Estimated by a model fitted to DFT

Q: What does ML-hybrid DFT (HSE06) give for Te migration by the interstitial mechanism in TiO2 in P42/mnm (rutile, charge +2)?
A: The migration barrier is 1.22 eV.

Task: estimate the estimated DFT (r2SCAN) result for Fe migration by the vacancy mechanism in ZnO in P63mc (wurtzite, on Zn's site, paired with a vacancy of Zn, charge -1).
Answer: migration barrier 1.16 eV

Q: What does ML-predicted DFT (r2SCAN) give for Ge hopping between interstitial positions in bixbyite indium(III) oxide in #206 (charge state 0)?
A: The migration barrier is 1.04 eV.

Task: estimate the surrogate hybrid DFT (HSE06) result for Co migration by the interstitial mechanism in YF3 in Pnma (orthorhombic, charge +3).
Answer: migration barrier 2.05 eV

Task: estimate the estimated DFT (r2SCAN) result for vacancy-mediated Hf diffusion on the Ni sublattice in orthorhombic nickel monosilicide in #62.
Answer: migration barrier 2.25 eV

Task: estimate the estimated DFT (r2SCAN) result for Fe migration by the interstitial mechanism in SiGe in F-43m (ordered zinc-blende, charge +3).
Answer: migration barrier 0.91 eV

Task: estimate the estimated DFT (r2SCAN) result for vanadium hopping between interstitial positions in cadmium telluride (charge state +2).
Answer: migration barrier 0.98 eV

Q: What does ML-estimated DFT (r2SCAN) give for As hopping between interstitial positions in zincblende zinc sulphide in #216 (charge state +1)?
A: The migration barrier is 0.78 eV.

Q: What does estimated hybrid DFT (HSE06) give for Cr hopping between interstitial positions in bulk 2H-tungsten diselenide in #194 (charge state 0)?
A: The migration barrier is 1.18 eV.

Q: What does surrogate DFT (r2SCAN) give for W migration by the vacancy mechanism in SiC in P63mc (4H, on Si's site, paired with a vacancy of Si, charge +2)?
A: The migration barrier is 5.73 eV.

Q: What does surrogate hybrid DFT (HSE06) give for vacancy-mediated Hf diffusion on the Al sublattice in aluminum nitride (charge state -2)?
A: The migration barrier is 2.72 eV.

Task: estimate the ML-estimated DFT (r2SCAN) result for Ga hopping between interstitial positions in zircon-type ZrSiO4 in #141 (charge state +1).
Answer: migration barrier 0.23 eV